Machine-learning estimates, not calculations

{"formula": "bulk 2H-MoS2", "case": "Cl_S-Ga_Mo pair", "xc": "ML-HSE06", "equilibrium binding energy at mid-gap [eV]": 1.53}
{"formula": "hexagonal La2O3", "case": "complex of a single Zr atom replacing La and the Sb-on-La substitution at nearest-neighbour separation", "xc": "estimated HSE06", "remark": "shallow levels aren't counted", "+3/+1 charge-state transition energy above the VBM [eV]": 2.89}
{"formula": "HfO2", "sg": "Pca21", "case": "V_Hf defect and an interstitial N atom side by side", "xc": "ML-predicted HSE06", "defect-pair binding energy for v_Hf(-1) + N_i(+2) → v_Hf–N_i(+1) [eV]": 4.53}
{"formula": "zinc-blende ZnSe", "sg": "F-43m", "case": "vacancy of Se next to interstitial Co", "xc": "ML-predicted HSE06", "binding energy (positive if they attract) (between neutral defects) [eV]": 1.15}
{"formula": "α-quartz GeO2", "case": "single Y atom replacing Ge with Sc substituting for Ge as its nearest neighbour", "xc": "ML-HSE06", "pair binding energy (Sc_Ge(-1) + Y_Ge(0) → Sc_Ge–Y_Ge(-1)) [eV]": 0.66}
{"formula": "theta-Al2O3", "sg": "C2/m", "case": "Sn_Al-Zn_Al complex", "xc": "ML-HSE06", "complex binding energy for total charge 0 [eV]": 0.61}
{"formula": "ceria (CeO2)", "case": "nearest-neighbour configuration of the Ti_Ce substitutional defect and one Sr atom in place of a host Ce atom", "xc": "ML-predicted HSE06", "remark": "shallow levels aren't counted", "-2/-3 thermodynamic level (from VBM) [eV]": 3.51}
{"formula": "C", "sg": "Fd-3m", "case": "Pd on C's site next to S on C's site", "xc": "ML-HSE06", "remark": "shallow levels aren't counted", "transition level above valence band (-1/-2) [eV]": 5.07}